Machine-learning estimates for materials that may not exist (not first-principles results).

At the ML-r2SCAN level, FeLa6Ge2Se14 (P213) (remark: without LO-TO splitting) shows a highest optical phonon frequency at Γ of 287 cm⁻¹.

At the ML-r2SCAN level, amorphous Si85Al10Sc5 oxynitride with 30% N (remark: a learned potential made the glass) shows a predicted band gap (tail states included) of 3.33 eV.

According to ML-r2SCAN, Mg2AuInS4 (I-42m) (at 300 K) has a monoisotopic lattice thermal conductivity of 1.18 W m-1 K-1.

At the ML-r2SCAN level, HfB2 on CdS (000-1) shows an areal energy density of the interface of 0.20 J/m^2.

According to ML-r2SCAN, an amorphous SiO2/HfO2 gate stack with 10.9×10¹⁴ cations/cm² in its 50% Be–50% Po oxide dipole layer (remark: a learned potential made the glass; this method failed a lab check; the HfO2 is largely crystalline) has a ΔVth of -0.630 V.

At the ML-r²SCAN+U level, WNiMg2O6 (R3) shows a predicted VBM–CBM gap of 3.31 eV.

According to ML-r2SCAN, Ga4Zn7Y8Si4I (P4/mmm) has a shear modulus μ of 50 GPa.

According to ML-r2SCAN, MoZn2MgN4 (Pmn21) has a bulk modulus B0 of 151 GPa.

At the ML model of a learned potential level, amorphous As25Ge7Se68 shows a density (d) of 4.14 g cm⁻³.

According to ML-r2SCAN, the (100) InCd2NaTe4 surface (I-4) has a r²SCAN ΔE_ads(F) of -0.05 eV.

At the ML-r2SCAN level, Ir6LaSi4 (P4/mmm) shows a shear modulus μ of 120 GPa.

According to ML-r2SCAN, Sc12GeSb2P5Se4 (P4mm) has a predicted VBM–CBM gap of 0.00 eV.